All values below are estimates from a machine-learned model of what the named method would give, not calculations or measurements. Some random noise has been added.

Within the ML-estimated DFT-r2SCAN approximation, the work of separation (relaxed, with the impurity staying on whichever surface gives the lower energy) for Cu(111) on WSi2(001) with 7.3 atoms/nm² of fluorine trapped beneath the film (remark: not checked against measurements) takes the value about 0.08 J m⁻².
In this work, the separation energy per unit area (after relaxation, impurity kept on the side that minimizes the energy) for B-terminated TaB2(0001) covered first with carbon at a dose of 2.7e14 cm^-2 and then with In(101) (remark: this method has passed no lab check, and failed one on pairs that react) at the ML-estimated r2SCAN+rVV10 level is 2.05 J m⁻².
For the relaxed work of separation for Cu(111) deposited over fluorine at a coverage of 0.75 ML on LaScO3(100) (remark: this method failed a lab check: a work of adhesion's change between two substrates), the ML-estimated r2SCAN+rVV10 value is 1.56 J m⁻².
In the ML-estimated DFT-HSE06 description of single-layer WS2 containing indium at a site normally held by W and an added copper atom on top of the layer as nearest neighbours, the neutral-pair binding energy is 1.63 eV.
In ML-estimated DFT-r2SCAN, the bulk-to-interface transfer energy (dopant energy at the best interface site minus that in the semiconductor) associated with the silver interstitial in the interfacial region of LaGe/Si(111) (remark: an idealized interface) is -1.6 eV.
For a-Zr0.7La0.3O1.85 on Si(100) with an interstitial oxygen atom at the interface (remark: an idealized interface; a learned potential made the glass), ML-estimated DFT-r2SCAN gives the energy of segregation (dopant at the optimal interface site minus dopant in the semiconductor) as -0.98 eV.
ML-estimated DFT-HSE06 predicts the neutral-interstitial binding energy for the defect in Si made by adding one platinum atom in an interstitial position to a cluster of two Be substituted next to a vacancy to be 4.02 eV.
ML-estimated DFT-HSE06 Eb (neutral defects, positive if bound) for Sc on W's site next to interstitial Li in 2H-WSe2 (P63/mmc): 1.4 eV.
If you need the work of separation after relaxation for Ti-terminated Ti5Si3(0001) coated with Cr(110), with chlorine at 2/3 monolayer coverage at the boundary (remark: not checked against measurements), ML-estimated DFT-r2SCAN gives 0.55 J m⁻².
With the ML-estimated r2SCAN+rVV10 functional, the relaxed work of adhesion for Rh(001) on corundum-structured Ga2O3(11-20) with aluminum at an areal density of 13.0 nm^-2 trapped beneath the film (remark: this method failed a lab check: a work of adhesion's change between two substrates) works out to about 3.02 J m⁻².
What does ML-estimated DFT-HSE06 give for the binding energy (positive if they attract) (between neutral defects) of a vacancy of Ti next to Co on Sr's site in tetragonal SrTiO3 (I4/mcm)? about 3.69 eV.
